Estimated by a model fitted to DFT

With estimated r2SCAN+rVV10, we obtain for P6₃/mmc ScTe(101̄1) with a P6/mmm NbAu₂(101̄0) overlayer a W_sep of 2.6 J m⁻².
Calculations on P2₁/m ZrS₃(001) with a P6₃/mmc Re(101̄0) overlayer with estimated r2SCAN+rVV10 (remark: this method failed a lab check: work of separation) yield a W_sep of 2.24 J m⁻².
Calculations on Pnma Cr3C(011) on Pnma ZrGe(110) with estimated r2SCAN+rVV10 yield a W_sep of 3.89 J m⁻².
With estimated r2SCAN+rVV10, we obtain for Pmc21 AlGaN2(010) [wurtzite (10-10)] on R-3m RbHoS2(10-11) a W_sep of 0.72 J m⁻².
With estimated r2SCAN+rVV10, we obtain for CuZn(110) on rhenium trioxide-type ReO₃(110) (remark: this method has passed no lab check, and failed one on pairs that react) a W_sep of 1.09 J m⁻².
With estimated r2SCAN+rVV10, we obtain for R3̄m HgIn(011̄2) with an I4₁md NbP(001) overlayer a W_sep of 2.55 J m⁻².
Calculations on P6₃mc CdS(101̄0) with a Cmc2₁ Cs₂Se₃(110) overlayer with estimated r2SCAN+rVV10 yield a W_sep of 0.47 J m⁻².
With estimated r2SCAN+rVV10, we obtain for P6₃/mmc Nb₄AlC₃(0001) with a P4/mbm Mo₃B₂(110) overlayer a W_sep of 5.54 J m⁻².
With estimated r2SCAN+rVV10, we obtain for P6₃/mcm Hf₅Al₃N(101̄0) with a Fm3̄m Au(100) overlayer a W_sep of 3.72 J m⁻².
Calculations on Pnma Sb₂Se₃(101) with a Fm3̄m Co₂MnSi(110) overlayer with estimated r2SCAN+rVV10 (remark: this method failed a lab check: work of separation) yield a W_sep of 1.81 J m⁻².
Calculations on F-43m ZnS(111)A on Fm-3m SrCl2(111) with estimated r2SCAN+rVV10 yield a W_sep of 0.23 J m⁻².
Calculations on P3̄m1 ZrSe₂(0001) with a Pnma HfSi(001) overlayer with estimated r2SCAN+rVV10 (remark: this method failed a lab check: work of separation) yield a W_sep of 0.97 J m⁻².